Surrogate-model predictions

Formula, Functional, Remark, Result
Ni₃Se₂(01-12) (R32)/BaBiO₃(10-1) (C2/m), estimated r2SCAN+rVV10, this method failed a lab check: work of separation, work of separation (WoS) 1.2 J/m²
MoTe₂(001) (P2₁/m)/NbGa₃(101) (I4/mmm), estimated r2SCAN+rVV10, -, work of separation (WoS) 0.95 J/m²
C(110) (Fd-3m)/Mg₂Ge(110) (Fm-3m), estimated r2SCAN+rVV10, -, work of separation (WoS) 2.45 J/m²
Pd₇Se₄(010) (P2₁2₁2)/Ni₂In₃(01-11) (P-3m1), estimated r2SCAN+rVV10, -, work of separation (WoS) 2.15 J/m²
AlN(0001)B (P6₃mc)/Ba₂BiSbO₆(0001) (R-3), estimated r2SCAN+rVV10, -, work of separation (WoS) 2.56 J/m²
PdCoO₂(01-12) (R-3m)/LaZn(111) (Pm-3m), estimated r2SCAN+rVV10, -, work of separation (WoS) 2.76 J/m²
Nb₃Al₂C(100) (P4₁32)/SrO(100) (Fm-3m), estimated r2SCAN+rVV10, this method failed a lab check: work of separation, work of separation (WoS) 1.58 J/m²
HfMo₂(100) (Fd-3m)/Ga(001) (Cmce), estimated r2SCAN+rVV10, -, work of separation (WoS) 4.02 J/m²
Ta₂N(10-10) (P-31m)/TlBiS₂(01-12) (R-3m), estimated r2SCAN+rVV10, this method failed a lab check: work of separation, work of separation (WoS) 2.15 J/m²
TiTe₂(0001) (P-3m1)/PdSi(101) (Pnma), estimated r2SCAN+rVV10, -, work of separation (WoS) 0.88 J/m²
AlAs(111)A (F-43m)/NaHoS₂(0001) (R-3m), estimated r2SCAN+rVV10, -, work of separation (WoS) 0.74 J/m²
RuAl(110) (Pm-3m)/CsAuCl₃(112) (I4/mmm), estimated r2SCAN+rVV10, this method failed a lab check: work of separation, work of separation (WoS) 1.5 J/m²
CuZn(110)–B-terminated VB₂(0001) (aluminium diboride structure) interface, estimated r2SCAN+rVV10, "this method has passed no lab check, and failed one on pairs that react", interfacial cleavage energy 3.09 J/m²
Sr(001)–TaC(110) (rock salt structure) interface, estimated r2SCAN+rVV10, "this method has passed no lab check, and failed one on pairs that react", interfacial cleavage energy 2.68 J/m²
Fm-3m NbC(100) on P4/mmm TiAl(101), estimated r2SCAN+rVV10, -, work of separation (WoS) 2.77 J/m²
ScAl₃(100) (Pm-3m)/As₂S₃(010) (P2₁/c), estimated r2SCAN+rVV10, this method failed a lab check: work of separation, work of separation (WoS) 1.59 J/m²